Hf1 Li2 Rb2 S4 [C2/m, no. 12] / ML-r2SCAN+rVV10 shifted to the HSE06 gap / ideal solar cell efficiency for a 0.5 μm thick absorber with direct absorption only: 10.9 %
Br3 Cs2 K5 O2 [I4/mmm, no. 139] / ML-r2SCAN shifted to the HSE06 gap + SOC / n_∞: 1.67